Estimates, from a fitted model

Each compound, then its ML-estimated enthalpy of formation from the elements [eV/at.]
Pr9Zr6SbO28, -3.65
RuPb2I2O9, -0.88
Mg6Mn23, -0.02
BaY2H8Cl2O7, -2.07
Sr2SnN2 (space group Cmce), -0.73
GdAu3, -0.62
AlSb3, -0.14
thallium phosphide (space group Pm-3m), 0.02
CuPO5Na3, -2.11
caesium selenide, -1.32
Cs2KNdCl6 (space group Fm-3m), -2.47
As4Se10 (space group P-1), -0.08
TlCu3Se2, -0.22
CuI2, -0.23
Sm2N3, -1.32
BHNCl, -0.91